formula; space group; method; effective mass of electrons [m_e]
HgS4Sb2; C2/m, #12; ML-r2SCAN+rVV10; 0.40
Al2Te4Zn; Fd-3m, #227; ML-r2SCAN+rVV10; 0.274